In place of calculations or measurements, all entries below give a machine-learned model's estimate of what the named method would yield. Some random noise has been added.

Note on interstitial Cu next to interstitial F in rutile GeO2 (P42/mnm): binding energy E_b for neutral defects (energy released on pairing) with surrogate DFT-HSE06 is 3.47 eV.
With the surrogate DFT-HSE06 functional, the binding energy of the complex (positive if bound) for neutral pair from neutral constituents for a complex of an interstitial ruthenium atom and a vanadium atom occupying a gallium lattice site in CuAu-I ordered In₀.₅Ga₀.₅As (No. 115, an ordered alloy) works out to 1.79 eV.
The surrogate DFT-HSE06 pairwise binding energy for the nearest-neighbour configuration of one H atom adsorbed on the sheet and substitutional Fe on the Te site in 1L-MoTe2 (remark: all defects neutral) is 1.4 eV.
Turning to Ta on Ca's site next to Te on F's site in CaF2 (Fm-3m), the surrogate DFT-HSE06 Eb (positive means attraction) for neutral pair from neutral constituents amounts to about 6.6 eV.
Q: What is the surrogate DFT-HSE06 binding energy for neutral pair from neutral constituents (positive if bound) for the zinc-vacancy pair (Zn_{Be}–Va_{O}) in wurtzite beryllium oxide? A: about 0.4 eV.
In the surrogate DFT-HSE06 description of the yttrium-tellurium pair (YGe–TeO) in α-quartz GeO$_2$, the E$_b$ for neutral pair from neutral constituents (isolated defects minus complex) is 1.87 eV.
Turning to a defect pair of a substitutional Te impurity and a substitutional Zr impurity in diamond (carbon), the surrogate DFT-HSE06 E_bind for neutral pair from neutral constituents (isolated defects minus complex) amounts to 1.3 eV.
For the pair binding energy for neutral defects (> 0 is attractive) of the Co_Sn-F_i associate in rutile SnO2, surrogate DFT-HSE06 yields about 0.8 eV.
Within surrogate DFT-HSE06, the defect-defect binding energy for substitutional Si on the S site and a single Ti adatom in adjacent positions in the 1L-MoS2 lattice (remark: all defects neutral) comes to 2.8 eV.
With the surrogate DFT-HSE06 functional, the binding energy of the complex (positive = bound) for neutral pair from neutral constituents for a vacancy of Ce next to As on Ce's site in ceria (CeO2) (Fm-3m) works out to 2.2 eV.
Next is the complex formed by platinum at an interstitial site and zirconium at an interstitial site (Pt_i–Zr_i) in cubic Y2O3 (Ia-3, #206), where surrogate DFT-HSE06 puts the Eb (neutral pair from neutral constituents, isolated defects minus complex) at about 2.99 eV.
[surrogate DFT-HSE06] The Eb (> 0 is attractive) for neutral defects for interstitial Co next to interstitial Cu in cubic BAs (F-43m) is 0.20 eV.
For the pair binding strength (energy by which the neutral pair lies below its separate neutral constituents) of Pd on the W sublattice with Cr at a site normally held by W as its nearest neighbour in 1L-WSe2, surrogate DFT-HSE06 yields 0.97 eV.
We report the surrogate DFT-HSE06 association energy (neutral defects, isolated defects minus complex) for a Li_Zn-F_i pair in cubic ZnSe as 0.55 eV.
Estimated binding energy (neutral defects, > 0 is attractive) for interstitial Ag next to interstitial Mn in quartz-type GeO2 (surrogate DFT-HSE06): 0.5 eV.
